{"formula": "Ga₂SrLaSi₂", "sg": "P6₃/mmc", "xc": "ML-r²SCAN", "longitudinal sound speed [km/s]": 5.24}
{"formula": "Sr6Bi2SbPt", "sg": "P21/c", "xc": "ML-r2SCAN+rVV10", "longitudinal sound speed [km/s]": 3.05}
{"formula": "InPdBF₆", "sg": "P1", "xc": "ML-r2SCAN+U", "longitudinal sound speed [km/s]": 2.61}
{"formula": "SrCoCu4O9", "sg": "P-1", "xc": "ML-r2SCAN+U", "longitudinal sound speed [km/s]": 5.06}
{"formula": "CrNi₂O₆", "sg": "C2/m", "xc": "ML-r2SCAN+rVV10", "longitudinal sound speed [km/s]": 5.37}
{"formula": "NiAu₅", "sg": "Cmmm", "xc": "ML-r²SCAN", "longitudinal sound speed [km/s]": 3.20}
{"formula": "ThHf₂LaSi₄", "sg": "F4̄3m", "xc": "ML-r²SCAN", "longitudinal sound speed [km/s]": 4.67}
{"formula": "Ta5Al3Ga9Ru6Rh3", "sg": "Immm", "xc": "ML-r²SCAN", "longitudinal sound speed [km/s]": 5.56}